{"formula": "Pd3CoB", "sg": "Pm-3m, no. 221", "xc": "ML-r²SCAN", "plasma frequency [eV]": 3.47}
{"formula": "Ta4As3", "sg": "I-43d", "xc": "ML-r²SCAN", "plasma frequency [eV]": 3.41}
{"formula": "MgVZnAu2", "sg": "Cmmm, no. 65", "xc": "ML-r²SCAN", "plasma frequency [eV]": 3.41}
{"formula": "Sr6Zn13Cu18Ge5", "sg": "Fmmm, no. 69", "xc": "ML-r²SCAN", "plasma frequency [eV]": 3.69}
{"formula": "BaNi5S4", "sg": "P-1", "xc": "ML-r2SCAN+rVV10", "plasma frequency [eV]": 1.77}
{"formula": "Nb28FeMo2Pt", "sg": "P3m1, no. 156", "xc": "ML-r²SCAN", "plasma frequency [eV]": 4.38}
{"formula": "La8RhGe5", "sg": "I-4, no. 82", "xc": "ML-r²SCAN", "plasma frequency [eV]": 1.08}
{"formula": "Cu2Pd2Zn3", "sg": "C2/m, no. 12", "xc": "ML-r²SCAN", "plasma frequency [eV]": 7.33}
{"formula": "Ta2FeGe", "sg": "P21/m, no. 11", "xc": "ML-r²SCAN", "plasma frequency [eV]": 2.71}
{"formula": "Zr6Nb4CoB13", "sg": "P4/mnc, no. 128", "xc": "ML-r²SCAN", "plasma frequency [eV]": 2.47}
{"formula": "Ti4Ni15Zn", "sg": "P4/mmm, no. 123", "xc": "ML-r²SCAN", "plasma frequency [eV]": 2.17}
{"formula": "Zr2Ag15As3SeN", "sg": "Fm-3m", "xc": "ML-r2SCAN, from the Fermi surface", "mean plasma frequency [eV]": 3.25}